ML-r²SCAN predicts that C5H5CuN4 (space group Pca21, No. 29) has an electronic permittivity by r2SCAN of 3.17.
ML-HSE06 gives Rb3Ba2UO6 (space group C2) an electronic permittivity of 3.27.
ML-r²SCAN predicts that HgCdSeS (space group R3m, No. 160) has an electronic permittivity by r2SCAN of 9.0.
ML-r²SCAN and r²SCAN+rVV10 gives Ba2GdInS5 (space group Cmc21) an electronic permittivity of 5.37.
ML-r²SCAN+rVV10 and HSE06 gives the cesium gold chloride Cs4AuCl3 (space group P4/mmm, No. 123) an electronic permittivity of 2.88.
ML-r²SCAN gives Mg3Sn3Sb2Br12 (space group P3m1, No. 156) an electronic permittivity by r2SCAN of 4.83.
ML-r²SCAN and r²SCAN+rVV10 predicts that the magnesium gallium sulfide MgGa2S4 (space group I-4, No. 82) has an electronic permittivity of 4.80.
ML-r²SCAN predicts that the yttrium gallium molybdenum oxide YGaMoO6 (space group P21/c, No. 14) has an electronic permittivity of 4.68.
ML-r²SCAN gives the thallium hafnium selenide Tl2HfSe3 (space group P21/m, No. 11) an electronic permittivity by r2SCAN of 9.3.
ML-r²SCAN gives the cesium silver vanadium selenide Cs2AgVSe4 (space group Fddd, No. 70) an electronic permittivity by r2SCAN of 4.71.
ML-r²SCAN gives Y3SbO7 (space group I-43m, No. 217) an electronic permittivity of 3.95.
ML-r²SCAN gives MgNiIn4K4F30 (space group P-1, No. 2) an electronic permittivity by r2SCAN of 2.36.
ML-HSE06 predicts that BaC2O4 (space group Pmna) has an electronic permittivity of 2.48.
ML-r²SCAN and r²SCAN+rVV10 predicts that CsBaSb (space group Pnma) has an electronic permittivity of 6.33.
ML-HSE06 gives the zinc indium oxide Zn2In2O5 (space group C2/m, No. 12) an electronic permittivity of 4.01.
ML-r²SCAN predicts that the rubidium vanadium gallium oxide Rb2V2Ga3O10 (space group Pma2, No. 28) has an electronic permittivity of 3.04.
ML-r²SCAN gives the strontium zinc iridium oxide Sr2ZnIrO6 (space group P-1, No. 2) an electronic permittivity by r2SCAN of 6.88.
ML-HSE06 predicts that the zinc manganese oxide Zn2MnO3 (space group Cm, No. 8) has an electronic permittivity of 3.90.
ML-r²SCAN+U and HSE06 predicts that Fe3Sb2O7Br (space group C2/m) has an electronic permittivity of 4.81.
ML-r²SCAN+U and PBEsol+U predicts that the sodium bismuth chromium fluoride Na2BiCrF8 (space group Cmmm, No. 65) has an electronic permittivity of 2.37.
ML-r²SCAN predicts that Cu6Ni4Sb5As5O35 (space group P1, No. 1) has an electronic permittivity of 4.59.
ML-r²SCAN gives SiSe (space group Cmc21) an electronic permittivity by r2SCAN of 7.49.
ML-HSE06 gives Ba4Al2Te2Se5 (space group P4/mbm, No. 127) an electronic permittivity of 5.59.
ML-r²SCAN gives CaZnO2 (space group I-42d) an electronic permittivity of 3.58.